Learned estimates of DFT results for materials that may not exist:

[ML-HSE06 with spin–orbit coupling] interface of Ga0.75Al0.25As with Ga0.6875In0.3125P, coherently strained to (110)-oriented GaAs (remark: this method failed a lab check): valence band offset of Al0.25Ga0.75As with respect to In0.3125Ga0.6875P = 0.28 eV
[ML-r2SCAN with HSE06 band edges] tetragonal Zn2PbO4 in I-42d, Ta_{Zn} (remark: further charges may be stable): charge-state transition level (0/-1) referenced to the VBM = 2.06 eV
[ML-DFT (r2SCAN)] trigonal Ca3Cr2Te4 in P-3m1: predicted energy band gap = 0.00 eV
[ML-r2SCAN+rVV10] 1L-α-In2Se3 (octahedral In down) contacted by IrTe2: unrelaxed separation energy per unit area = 0.33 J m-2
[ML-DFT (r2SCAN)] cubic Zr2AgGa in Fm-3m, (331) surface: WF = 3.89 eV
[ML-DFT (r2SCAN)] Cu2ZnSiS4 in Pmn21, at 300 K: isotopically pure lattice thermal conductivity = 7.2 W/(m K)
[ML-DFT (r2SCAN)] triclinic ordered Hf0.25Zr0.75S2 in P-1, (01-1) surface: surface energy = 0.29 J m-2
[ML-r2SCAN+rVV10] TiAl(101) on Si3N4(0001) (β-silicon nitride structure) (remark: this method failed a lab check): ideal work of separation (W_sep) = 2.75 J m-2
[ML-DFT (r2SCAN)] amorphous Fe48B30Mo22 (remark: a learned potential made the glass; the modulus is about 15% above a fully relaxed glass's): Young modulus = 203 GPa
[ML-DFT (r2SCAN)] melt-quenched amorphous H30P41N16O13 (density 2.318 g/cm³) (remark: a learned potential made the glass): dielectric constant κ (static) = 8.4
[ML-DFT (r2SCAN)] orthorhombic ReMnB4 in Pmma: K0 = 297 GPa
[ML-DFT (r2SCAN)] Tl6CaO4 in P63mc: average electron effective mass = 0.45 m₀
[ML-r2SCAN with HSE06 band edges] Y5Ge3/AlGaN2 (0001) (remark: this method failed a lab check): Schottky barrier Φn = 0.83 eV
[ML-r2SCAN+rVV10 with HSE06 band edges] NiF2 (110) [P4_2/mnm]/Ba2ZnAs2 (010) [Ibam] stack: valence band offset of NiF2 with respect to Ba2ZnAs2 = -3.88 eV
[ML-r2SCAN+rVV10] 2L-NbNiTe2 (remark: this method failed a lab check): interfacial work of separation = 0.374 J m-2
[ML-hybrid DFT (HSE06)] orthorhombic MgAg2GeSe4 in I222, N_{Se} (remark: further charges may be stable): charge-state transition level (0/-1) referenced to the VBM = 0.07 eV
[ML-DFT (r2SCAN)] melt-quenched amorphous 37.8Ta2O5–42.5TiO2–19.7Sc2O3 (mol%) (remark: a learned potential made the glass): energy of formation (E_form) = -2.97 eV atom⁻¹
[ML-r2SCAN+rVV10 with HSE06 band edges] Cr2AlC (0001) [P6_3/mmc] contact on InF3 (01-12) [R-3c], coincidence cell 2 (remark: this method failed a lab check): Schottky barrier Φn = 0.48 eV
[an ML model of a dielectric-dependent hybrid with spin–orbit coupling] interface of Bi0.5Y0.5ScO3 with Ba0.5Ca0.5Zr0.25Hf0.75O3, coherently strained to (001)-oriented BaHf0.25Ti0.75O3 (remark: this method failed a lab check): conduction band offset of Ba0.5Ca0.5Zr0.25Hf0.75O3 with respect to Y0.5Bi0.5ScO3 = 0.34 eV
[ML-r2SCAN+rVV10 with HSE06 band edges] film of Pd (111) on ZnO (10−10) (wurtzite type): Schottky barrier Φn = 0.67 eV
[ML-hybrid DFT (HSE06)] NaBa3Sr6Gd3PdTe12 in P1: predicted energy band gap = 0.53 eV
[ML-r2SCAN+rVV10] I41/amd Mg2NF(001) on Amm2 KNbO3(100) (remark: this method failed a lab check): separation work = 0.57 J m-2
[ML-r2SCAN+rVV10 with HSE06 band edges] monoclinic AgCdAlTe3 in Cm, P_{Te}, in the growth that favours it most (remark: further charges may be stable): defect formation enthalpy with the Fermi energy at midgap = 0.44 eV
[ML-hybrid DFT (HSE06)] LuCl3·7H2O in P-1: predicted energy band gap = 6.62 eV